1. WUC$_{2}$ (space group Pnma): ML-r2SCAN, quasi-harmonic to first order mean linear thermal expansion at 300 K by r2SCAN 5.1 10⁻⁶/K
2. La$_{3}$Si$_{2}$C$_{4}$N$_{11}$ (space group P4bm): ML-r2SCAN, quasi-harmonic to first order mean linear thermal expansion at 300 K by r2SCAN 6.2 10⁻⁶/K
3. Rh$_{2}$Ir$_{4}$Fe$_{3}$Al$_{3}$Ti$_{6}$ (space group P4/mmm): ML-r2SCAN mean linear thermal expansion at 300 K 7.5 ppm/K
4. AlZn$_{2}$BiS$_{4}$ (space group I$\bar{4}$): ML-r2SCAN, quasi-harmonic to first order mean linear thermal expansion at 300 K by r2SCAN 7.7 10⁻⁶/K